Predictions of a model fitted to DFT for possibly hypothetical materials (not first-principles results)

Ra3AlN3 in P21/c; ML-r2SCAN meta-GGA; hole DOS mass mdh 4.9 m_0
BaCo(VO4)2 in C2/m; ML-r2SCAN+U; hole DOS mass mdh 4.4 m_0
Bi14TcBr16 in P-1; ML-r2SCAN+rVV10; hole DOS mass mdh 3.60 m_0
Cr1 F6 Ga1 in R-3; ML-r2SCAN+U; hole DOS mass mdh 12.4 m_0
Cl6 Fr2 Gd1 Na1 in Fm-3m; ML-r2SCAN+rVV10; hole DOS mass mdh 7.5 m_0
AlCoO3 in P63/mmc; ML-r2SCAN meta-GGA; hole DOS mass mdh 11.1 m_0
Bi1 Cl6 Cu2 Tl1 in R-3; ML-r2SCAN+rVV10; hole DOS mass mdh 15.1 m_0
Mg2PtTiO6 in I4/m; ML-r2SCAN meta-GGA; hole DOS mass mdh 5.9 m_0
rubidium tetrathiomolybdate (Rb2MoS4) in P4/mmm; ML-r2SCAN+rVV10; hole DOS mass mdh 2.48 m_0
V3InMo4O24 in P21/c; ML-r2SCAN+rVV10; hole DOS mass mdh 11.4 m_0
B2 Li2 S10 Te1 Yb2 in P21/c; ML-r2SCAN meta-GGA; hole DOS mass mdh 3.90 m_0
Cu2 Pb1 S2 in Pnma; ML-r2SCAN+rVV10; hole DOS mass mdh 1.80 m_0
CuC4H12I4 in P1; ML-r2SCAN+rVV10; hole DOS mass mdh 4.9 m_0
Cl1 Cr3 O13 V7 in F-43c; ML-r2SCAN+U; hole DOS mass mdh 17.2 m_0
Cs3 O8 P2 Y1 in P-3m1; ML-r2SCAN meta-GGA; hole DOS mass mdh 13.8 m_0
copper(II) thiocyanate (Cu(SCN)2) in C2/m; ML-r2SCAN+rVV10; hole DOS mass mdh 3.88 m_0
Na2CuV2O6 in C2/m; ML-r2SCAN+U; hole DOS mass mdh 7.8 m_0
Er2 I8 Li1 Na1 in Pmna; ML-r2SCAN+rVV10; hole DOS mass mdh 2.51 m_0
KAgMnI4 in I-4; ML-r2SCAN+U+rVV10; hole DOS mass mdh 3.23 m_0
SrCa4Cr2SnO12 in P63mc; ML-r2SCAN+U; hole DOS mass mdh 9.9 m_0
Ba3 Cd1 Nb2 O12 Sc2 in Pc; ML-r2SCAN meta-GGA; hole DOS mass mdh 6.7 m_0
Cl6 Cr1 Li1 Tl2 in C2/m; ML-r2SCAN+U+rVV10; hole DOS mass mdh 3.54 m_0
H9 O4 P1 S2 in Pnna; ML-r2SCAN+rVV10; hole DOS mass mdh 8.1 m_0
Ni1 S1 Se1 Zn1 in Cm; ML-r2SCAN meta-GGA; hole DOS mass mdh 1.83 m_0
C11H12O7Cl in P-6m2; ML-r2SCAN+rVV10; hole DOS mass mdh 8.8 m_0
K2 O8 P1 Sb1 U1 in Cm; ML-r2SCAN meta-GGA; hole DOS mass mdh 8.9 m_0
BaLaAgPo2S in Cmcm; ML-r2SCAN+rVV10; hole DOS mass mdh 0.73 m_0
Ca1 O38 Sn2 V14 in P-1; ML-r2SCAN meta-GGA; hole DOS mass mdh 6.0 m_0
F8 Sr2 Tc1 in C2/m; ML-r2SCAN meta-GGA; hole DOS mass mdh 20.4 m_0
K4Li4U3W3O20 in Cm; ML-r2SCAN+U; hole DOS mass mdh 9.0 m_0
H20 N6 O8 S2 Si12 Zn1 in C2/m; ML-r2SCAN+rVV10; hole DOS mass mdh 6.6 m_0
As3 Ga8 P4 Sb1 in Ama2; ML-r2SCAN meta-GGA; hole DOS mass mdh 0.78 m_0